- Y<sub>5</sub>O<sub>2</sub>NS<sub>4</sub> [C2/m]: ML-DFT-r2SCAN shear modulus 52 GPa
- Hf<sub>3</sub>Mn<sub>3</sub>Fe<sub>10</sub>B<sub>8</sub> [Cmmm]: ML-DFT-r2SCAN bulk modulus 201 GPa